None of the values below was calculated or measured; each is a machine-learned estimate of what the named method would yield. Some random noise has been added.

The ML-estimated r2SCAN number for the relaxed separation work of Ru(0001) on lithium niobate-type LiTaO3(10-10) with 1/4 ML of C where the two meet (remark: not checked against measurements) is 0.57 J/m2.
Property: bulk-to-interface segregation energy; system: the N interstitial at the interface of Ca5Ge3 on Ge(001) (remark: an idealized interface); ML-estimated r2SCAN value: -3.8 eV.
For a system consisting of a film of TiAl(101) on Ti2N(101) (anti-rutile structure) with 1.1e15 atoms/cm² of C at the interface (remark: not checked against measurements), the ML-estimated r2SCAN relaxed adhesion energy (work per area to split the interface, minimized over which surface keeps the impurity) is 3.13 J/m2.
Turning to a single Na interstitial with an extra Nb atom between lattice sites as its nearest neighbour in bixbyite Sc2O3 (remark: all defects neutral), the ML-estimated HSE06 binding energy amounts to about -0.2 eV.
Within the ML-estimated r2SCAN+rVV10 approximation, the relaxed separation work for an interface holding O at a dose of 1.3e15 cm^-2 between Au(001) and Li2SiO3(100) (lithium metasilicate structure) (remark: this method failed a lab check: a work of adhesion's change between two substrates) takes the value 0.5 J/m².
If ML-estimated r2SCAN is used for the Hf interstitial at the buried interface of BaGe6 (relaxed from COD 4341768)-covered Si(001) (remark: an idealized interface), the resulting segregation energy is about -2.4 eV.
Method: ML-estimated r2SCAN+rVV10; property: relaxed work of separation (cost per unit area of detaching the film, with the impurity on the more favourable face); structure: a film of Os(0001) on B-ended TiB2(0001) (aluminium diboride structure) with 9.0e14 Cl atoms per square centimetre at the interface (remark: this method has passed no lab check, and failed one on pairs that react); value: 0.7 J/m2.
For reference, the ML-estimated HSE06 binding energy (separated minus paired, all defects neutral) for the Ag_i defect trapped at the O vacancy in α-Al2O3 is 4.56 eV.
The short answer is that the ML-estimated HSE06 pair binding energy (neutral charge states, negative if unbound) for the Mo_i defect and the Ta-on-In substitution in adjacent positions in the InP lattice is 1.4 eV.
The ML-estimated r2SCAN number for the relaxed separation work (lower of the values for leaving the impurity on the film or on the substrate) of the Cu(111)/N-ended tungsten carbide-type TaN(10-12) stack with 7.8 atoms/nm² of Al between the layers (remark: not checked against measurements) is 2.3 J/m2.
For a single C interstitial adjacent to Mn occupying one Zn site in ZnSe, the ML-estimated HSE06 pair binding energy (energy of the isolated neutral defects minus that of the neutral pair) is 3.6 eV.
Question: For a layer of Sn(100) on a substrate of 4H-type SiC(11-20) with an amount of N equivalent to 1/3 ML sandwiched between them (remark: this method failed its lab check), what is the relaxed film-substrate work of separation in ML-estimated r2SCAN+rVV10? Answer: 1.8 J/m².
With the ML-estimated HSE06 functional, the overall cluster binding energy (all species neutral, positive when more stable than the fully separated parts) for a vacancy decorated with three Ga and one Sn on adjacent substitutional sites in germanium works out to 2.4 eV.
Method: ML-estimated r2SCAN; property: interfacial work of separation; structure: Au(001) on IrO2(110) (rutile structure) with 12.5 atoms/nm² of Mg trapped beneath the film (remark: not checked against measurements); value: 2.6 J/m2.
Question: For a substitutional Be atom at the ScPd/Ge(111) interface (remark: an idealized interface), what is the segregation energy (final minus initial energy as the dopant leaves the semiconductor interior for the best interface site) in ML-estimated r2SCAN? Answer: about -1.1 eV.
The ML-estimated r2SCAN result for the relaxed adhesion energy (work per area to split the interface, minimized over which surface keeps the impurity) of In(101)/β-gallia-type Al2O3(100) with 11.5 atoms/nm² of N between film and substrate (remark: not checked against measurements) is about 0.0 J/m2.
